* Hf(0001)/SrO-terminated cubic perovskite-structured SrTiO₃(001) interface: ML-r2SCAN+rVV10 (remark: this method failed a lab check) work of separation 1.6 J/m²
* Sc2NiAs in P21/m, (110) surface: ML-r2SCAN+rVV10 surface energy 1.4 J/m²